formula & theory & remark & unrelaxed work of adhesion [J/m²] \\
\hline
Fe₃Rh/a-Al₂O₃ & ML-DFT (r2SCAN) & a learned potential made the glass & 1.80 \\
crystalline OsTa on amorphous ZrO2 & ML-DFT (r2SCAN) & a learned potential made the glass & 3.96 \\